Estimates for ideal, clean interfaces

When P63/mmc Be(0001) on I4/mcm CuAl2(101) is calculated with ML-r2SCAN+rVV10, the work of separation is 2.49 J/m².

We ran ML-r2SCAN+rVV10 on the Zr (0001)/Sn-terminated Zr$_2$SnC (0001) (211 MAX type) interface (remark: this method has passed no lab check, and failed one on pairs that react) and found that its work of separation is 3.5 J/m².

When the AgMg (110)/KCl (001) (rock salt type) interface is calculated with ML-r2SCAN+rVV10 (remark: this method failed a lab check: a work of adhesion's change between two substrates), the work of separation is 0.34 J/m².

When Li (110) (Im-3m)/WSi$_2$ (101) (I4/mmm) is calculated with ML-r2SCAN+rVV10, the work of separation is 2.28 J/m².

We ran ML-r2SCAN+rVV10 on Fm-3m CaSe(100) on Pnma SrCaGe(001) and found that its work of separation is 0.65 J/m².

We ran ML-r2SCAN+rVV10 on BaAu$_2$O$_4$ (101) (I4$_1$/a)/Lu$_2$Si$_2$O$_7$ (110) (C2/m) and found that its work of separation is 1.21 J/m².

We ran ML-r2SCAN+rVV10 on Hf$_5$Si$_3$ (0001) (P6$_3$/mcm)/Co (100) (Fm-3m) and found that its work of separation is 4.34 J/m².

We ran ML-r2SCAN+rVV10 on Li$_2$PdO$_2$ (001) (Immm)/Ca$_2$Si (100) (Pnma) and found that its work of separation is 1.05 J/m².

We ran ML-r2SCAN+rVV10 on Ga (100) (Cmce)/SnS (100) (Pnma) (remark: this method failed a lab check: work of separation) and found that its work of separation is 0.56 J/m².

When P2/c ZnWO4(110) on I4/mmm Bi2O2Te(101) is calculated with ML-r2SCAN+rVV10, the work of separation is 0.79 J/m².

We ran ML-r2SCAN+rVV10 on YSi (111) (Cmcm)/PtGe (011) (Pnma) and found that its work of separation is 2.05 J/m².

We ran ML-r2SCAN+rVV10 on V$_2$AlC (0001) (P6$_3$/mmc)/CdS (0001)A (P6$_3$mc) (remark: this method failed a lab check: work of separation) and found that its work of separation is 2.95 J/m².